Mg5In (Cmmm), (131) surface by ML-DFT-r2SCAN -> specific surface energy 0.63 J m-2